Machine-learning estimates, not calculations

estimated r2SCAN+rVV10 predicts that cubic YH2(111) with a tetragonal CoPt(100) overlayer has an ideal work of separation of 2.83 J/m².
estimated r2SCAN+rVV10 gives Sr(111) on VB(111) (CrB structure) (remark: this method has passed no lab check, and failed one on pairs that react) an ideal work of separation of 2.06 J/m².
estimated r2SCAN+rVV10 gives cubic BaZrO3(100) with a tetragonal Ba3TiS5(001) overlayer an ideal work of separation of 0.95 J/m².
estimated r2SCAN+rVV10 predicts that cubic NbO(110) with a cubic Ir3Ge7(110) overlayer has an ideal work of separation of 2.31 J/m².
estimated r2SCAN+rVV10 gives cubic Al(100) with an orthorhombic CoGe2(111) overlayer an ideal work of separation of 2.2 J/m².
estimated r2SCAN+rVV10 gives rhombohedral Sb2Te2Se(0001) with a rhombohedral Bi2Se3(0001) overlayer an ideal work of separation of 0.32 J/m².
estimated r2SCAN+rVV10 predicts that cubic GaN(111)A with a cubic Co(111) overlayer (remark: this method failed a lab check: work of separation) has an ideal work of separation of 3.83 J/m².
estimated r2SCAN+rVV10 predicts that Y(0001)/V2C(110) (ζ-Fe2N structure) (remark: this method has passed no lab check, and failed one on pairs that react) has an ideal work of separation of 3.2 J/m².